{"formula": "amorphous Hf60Al24Zr16 oxide", "xc": "ML-r2SCAN with HSE06's shift", "remark": "a learned potential made the glass; this method failed a lab check", "estimated optical gap E_opt from Tauc extrapolation [eV]": 5.43}
{"formula": "a-SnO2-SiO2-ZnO (27 mol% SiO2 and 19 mol% ZnO, balance SnO2)", "xc": "ML-r2SCAN with HSE06's shift", "remark": "a learned potential made the glass; this method failed a lab check", "estimated optical gap E_opt from Tauc extrapolation [eV]": 2.90}
{"formula": "a-Se57In38Ge5", "xc": "ML-r2SCAN with HSE06's shift", "remark": "a learned potential made the glass; this method failed a lab check", "estimated optical gap E_opt from Tauc extrapolation [eV]": 1.16}
{"formula": "a-Y2O3-TiO2-ZrO2-HfO2 (25.8 mol% Y2O3, 16.4 mol% ZrO2 and 10.1 mol% HfO2, balance TiO2)", "xc": "ML-r2SCAN with HSE06's shift", "remark": "a learned potential made the glass; this method failed a lab check", "estimated optical gap E_opt from Tauc extrapolation [eV]": 4.43}
{"formula": "a-ZrO2-TiO2-La2O3-Al2O3 (23.4 mol% TiO2, 4.3 mol% La2O3 and 2.1 mol% Al2O3, balance ZrO2)", "xc": "ML-r2SCAN with HSE06's shift", "remark": "a learned potential made the glass; this method failed a lab check", "estimated optical gap E_opt from Tauc extrapolation [eV]": 4.47}
{"formula": "a-Al2O3-HfO2-SiO2 (18.8 mol% HfO2 and 10.3 mol% SiO2, balance Al2O3)", "xc": "ML-r2SCAN with HSE06's shift", "remark": "a learned potential made the glass; this method failed a lab check", "estimated optical gap E_opt from Tauc extrapolation [eV]": 5.98}
{"formula": "amorphous Ta55Sc45 oxide", "xc": "ML-r2SCAN with HSE06's shift", "remark": "a learned potential made the glass; this method failed a lab check", "estimated optical gap E_opt from Tauc extrapolation [eV]": 4.86}
{"formula": "amorphous P81Zn10Al9 oxide", "xc": "ML-r2SCAN with HSE06's shift", "remark": "a learned potential made the glass; this method failed a lab check", "estimated optical gap E_opt from Tauc extrapolation [eV]": 6.97}
{"formula": "a-Ge51Se29As20", "xc": "ML-r2SCAN with HSE06's shift", "remark": "a learned potential made the glass; this method failed a lab check", "estimated optical gap E_opt from Tauc extrapolation [eV]": 0.57}
{"formula": "a-Nb0.43Sr0.25Zr0.21Hf0.11O1.09N0.59", "xc": "ML-r2SCAN with HSE06's shift", "remark": "a learned potential made the glass; this method failed a lab check", "estimated optical gap E_opt from Tauc extrapolation [eV]": 3.32}
{"formula": "a-GeO2-HfO2-SiO2-Al2O3 (28.1 mol% HfO2, 25.8 mol% SiO2 and 12.4 mol% Al2O3, balance GeO2)", "xc": "ML-r2SCAN with HSE06's shift", "remark": "a learned potential made the glass; this method failed a lab check", "estimated optical gap E_opt from Tauc extrapolation [eV]": 5.40}
{"formula": "amorphous B69Fe31 oxide", "xc": "ML-r2SCAN with HSE06's shift", "remark": "a learned potential made the glass; this method failed a lab check", "estimated optical gap E_opt from Tauc extrapolation [eV]": 4.52}
{"formula": "a-In58Co23Te13Sb6", "xc": "ML-r2SCAN with HSE06's shift", "remark": "a learned potential made the glass; this method failed a lab check", "estimated optical gap E_opt from Tauc extrapolation [eV]": 1.00}
{"formula": "a-Sn47S34Te19", "xc": "ML-r2SCAN with HSE06's shift", "remark": "a learned potential made the glass; this method failed a lab check", "estimated optical gap E_opt from Tauc extrapolation [eV]": 0.70}
{"formula": "a-Hf0.57Si0.43O2", "xc": "ML-r2SCAN with HSE06's shift", "remark": "a learned potential made the glass; this method failed a lab check", "estimated optical gap E_opt from Tauc extrapolation [eV]": 5.88}
{"formula": "a-Al2O3-SiO2-GeO2 (29.9 mol% Al2O3 and 24.7 mol% GeO2, balance SiO2)", "xc": "ML-r2SCAN with HSE06's shift", "remark": "a learned potential made the glass; this method failed a lab check", "estimated optical gap E_opt from Tauc extrapolation [eV]": 5.22}
{"formula": "a-Ta2O5-La2O3-WO3 (31.7 mol% Ta2O5 and 27 mol% La2O3, balance WO3)", "xc": "ML-r2SCAN with HSE06's shift", "remark": "a learned potential made the glass; this method failed a lab check", "estimated optical gap E_opt from Tauc extrapolation [eV]": 4.47}
{"formula": "a-B2O3-SiO2-SrO (23.1 mol% SiO2 and 11.6 mol% SrO, balance B2O3)", "xc": "ML-r2SCAN with HSE06's shift", "remark": "a learned potential made the glass; this method failed a lab check", "estimated optical gap E_opt from Tauc extrapolation [eV]": 7.52}
{"formula": "a-SiO2-SrO-B2O3 (33.1 mol% SrO and 10.5 mol% B2O3, balance SiO2)", "xc": "ML-r2SCAN with HSE06's shift", "remark": "a learned potential made the glass; this method failed a lab check", "estimated optical gap E_opt from Tauc extrapolation [eV]": 6.45}
{"formula": "a-Se73Ge16Ga7Bi4", "xc": "ML-r2SCAN with HSE06's shift", "remark": "a learned potential made the glass; this method failed a lab check", "estimated optical gap E_opt from Tauc extrapolation [eV]": 1.57}
{"formula": "a-TiO2-SiO2-Nb2O5 (40.4 mol% SiO2 and 9.3 mol% Nb2O5, balance TiO2)", "xc": "ML-r2SCAN with HSE06's shift", "remark": "a learned potential made the glass; this method failed a lab check", "estimated optical gap E_opt from Tauc extrapolation [eV]": 4.36}
{"formula": "a-HfO2-SiO2-Ta2O5-Bi2O3 (17.5 mol% SiO2, 6 mol% Ta2O5 and 3.3 mol% Bi2O3, balance HfO2)", "xc": "ML-r2SCAN with HSE06's shift", "remark": "a learned potential made the glass; this method failed a lab check", "estimated optical gap E_opt from Tauc extrapolation [eV]": 4.89}
{"formula": "amorphous Ti18Se82", "xc": "ML-r2SCAN with HSE06's shift", "remark": "a learned potential made the glass; this method failed a lab check", "estimated optical gap E_opt from Tauc extrapolation [eV]": 1.42}
{"formula": "amorphous Bi80Al20 oxide", "xc": "ML-r2SCAN with HSE06's shift", "remark": "a learned potential made the glass; this method failed a lab check", "estimated optical gap E_opt from Tauc extrapolation [eV]": 3.16}